Estimates, from a fitted model

For each compound: ML-estimated zero-frequency dielectric constant; ML-estimated bulk modulus [gigapascals]
NdTaBa₂O₆ 38.9 140
barium sulphite (BaSO₃) 9.5 52
F (Cmce) 2.69 3.9
Gd₂Sn₂Se₇ 20.2 53
copper diiodide (CuI₂) 7.9 18
Ba₂Sr₂Sb₂O 22.9 40
Dy₂Nb₂Sb₂O₁₁ 30.5 120
Ca₂CoGe₂O₇ (P4̄2₁m) 12.4 90
Fe₀.₈₄₆Al₀.₀₉₄O 17.2 170
Lu₃BTeO₉ 13.6 160
GeTiBeO₅ 15.2 150
Ca2Y2Ge4H2CO16 10.5 100
Er₀.₉₉Sr₀.₀₁MnS₃ (P6₃cm) 16.1 69
Sr₅Ta₃.₀₂Nb₀.₉₈O₁₅ 33.6 130
Teflon (CF₂) 3.20 5.4
Ba₀.₉₇Ca₀.₀₃I₂ 9.3 20
Er2LuNi2PO9 13.7 160
SeI₄ 7.6 10
europium triiodide (EuI₃) 8.0 17
Tl9V3SnS13 23.9 25
NiW₆O₁₃ 16.9 250
barium aluminum niobate (Ba₂AlNbO₆) 22.2 160
AgNbS3 35.2 90
Sr₇Hf₂Sb₄O₂₁ 17.7 150